Pm-3m TiRu(100) on I4/mcm Ba3TiS5(001) was studied in ML-r²SCAN+rVV10 (remark: this method failed a lab check), where its ideal work of separation equals 1.51 J/m2. Within ML-r²SCAN+rVV10, a-Y2O3–SiO2 (72.4 mol% Y2O3, 27.6 mol% SiO2) (remark: a learned potential made the glass) is found to have an E of 108 GPa. Within ML-r2SCAN, ZrIn2GaN4 in Cm is found to have a room-temperature resistivity of 38.4 uOhm cm. Al0.0625Ga0.9375As0.5625Sb0.4375/In0.3125Al0.6875P on GaAs(001) was studied in ML-HSE06+SOC (remark: this method failed a lab check), where its CBO (In0.3125Al0.6875P relative to Al0.0625Ga0.9375As0.5625Sb0.4375) equals -0.22 eV. Within ML-HSE06, SrZn(SeO3)2(110) in P2_1/c, no. 14 (from the bulk band edges) is found to have an ionization energy of 7.51 eV. C14H12Cl6Si2 in P-1, no. 2 was studied in ML-r²SCAN+rVV10, where its average electron effective mass equals 3.3 m_e. Within ML-r²SCAN+rVV10, R-3m CdCl2(0001) on F-43m CdTe(111)B, fit 2 (remark: this method failed a lab check) is found to have an ideal work of separation of 0.18 J/m2. Within ML-r²SCAN+D3, a-Ge31Si14Te26Se29 (at.%) (remark: a learned potential made the glass) is found to have a predicted Eg (without band tails) of 1.34 eV. KNa2Pb3Mg3In3S12 in P2/m, no. 10 was studied in ML-r2SCAN (remark: without LO-TO splitting), where its ω_max(Γ) equals 319 cm⁻¹. Within ML-HSE06, HfFe6NiBi2O14(112) in I4mm, no. 107 (from the bulk band edges) is found to have an ionization energy of 5.37 eV. Within ML-r²SCAN+rVV10, quasi-harmonic to first order, K2ZrAs2O6 in C2, no. 5 is found to have a r²SCAN orientation-averaged coefficient of linear thermal expansion at 300 K of 13.8 10⁻⁶/K. Y2Ta3Si4 in Pnma was studied in ML-r2SCAN, where its B0 equals 153 GPa. Within an ML model of a dielectric-dependent hybrid+SOC, the NaTa0.25Sb0.75O3/NaSbO3 heterojunction, strained to GdScO3 (001) (remark: this method failed a lab check) is found to have a VBO (NaTa0.25Sb0.75O3 relative to NaSbO3) of 0.10 eV. Within ML-r2SCAN, PbPt(PO4)2(11-3) in C2/m, no. 12 (from the bulk band edges) is found to have an ionization energy of 7.35 eV. Within an ML model of a dielectric-dependent hybrid+SOC, the K0.5Na0.5NbO3/PbZr0.5Sn0.5O3 heterojunction, strained to Ba0.5Sr0.5ZrO3 (001) (remark: this method failed a lab check) is found to have a CBO (PbZr0.5Sn0.5O3 relative to K0.5Na0.5NbO3) of 1.03 eV. Within ML-r²SCAN+rVV10, monolayer h-BN on Ni(100) is found to have an energy per unit area to separate the interface into unrelaxed slabs of 0.83 J/m2. the cubic YP(100)/tetragonal CsN3(100) interface was studied in ML-r²SCAN+rVV10 with HSE06 band edges (remark: this method failed a lab check), where its ΦBn equals 1.83 eV. Ca2TcC2(010) in Pnma, no. 62 was studied in ML-PBEsol, where its surface formation energy equals 1.10 J/m2. Within ML-r²SCAN+rVV10, ZrSi2-type HfGe2(010)/tetragonal VNi3(001) (remark: this method failed a lab check) is found to have an ideal work of separation of 4.57 J/m2. Ba4CaHgF12 in P-1, no. 2 was studied in ML-HSE06, where its electronic part of the relative permittivity (εel) equals 2.32. Co2SnVO6 in P1, no. 1 was studied in ML-r²SCAN+U and HSE06, where its electronic part of the relative permittivity (εel) equals 5.13. Mg2Ir4SiSe5 in P4/nmm, no. 129 was studied in ML-r2SCAN, where its E_f equals -0.58 eV atom⁻¹. Pt3V in contact with amorphous HfO2, with 2 interfacial O atoms per nm² was studied in ML-r2SCAN (remark: a learned potential made the glass; this method failed a lab check), where its EWF equals 4.96 eV. Sr3MoTe5 in Amm2 was studied in ML-r2SCAN, where its E_f equals -1.28 eV atom⁻¹. N-terminated diamond(100) contacted by VNi2 was studied in ML-r²SCAN with HSE06 band edges (remark: this method failed a lab check), where its ΦBn equals 3.31 eV. Within ML-r²SCAN+rVV10, cubic Ca3SnO(110)/orthorhombic In4Se3(010) (remark: this method failed a lab check) is found to have an ideal work of separation of 1.01 J/m2. Within ML-r2SCAN, KZnB3O6 in C2/c, no. 15 is found to have an average electron effective mass of 0.59 m_e. Within ML-HSE06, SbAs3S6 in R3, no. 146 is found to have a predicted band-gap energy of 2.05 eV. Within ML-r²SCAN with HSE06 band edges, C_Bi in Sr2Bi2O7 in Imma, no. 74 (remark: further charges may be stable) is found to have a donor level (+/0) above Ev of 1.08 eV. Within ML-r²SCAN+U, Lu3TiO6 in Pbcn is found to have a predicted band-gap energy of 1.60 eV. Within ML-r2SCAN, Zn8Rh4B in Fd-3m (remark: without LO-TO splitting) is found to have an ω_max(Γ) of 551 cm⁻¹. Rb2Cd5As4 in P4_2/mnm, no. 136 was studied in ML-HSE06, where its electronic part of the relative permittivity (εel) equals 10.6.